Machine-learning estimates, not calculations

Pm-3m ZrRu(100)/P-6m2 GaSe(0001) was studied in ML-estimated r2SCAN+rVV10 (remark: this method failed a lab check: work of separation), where its work of interfacial separation equals 2.12 J m⁻².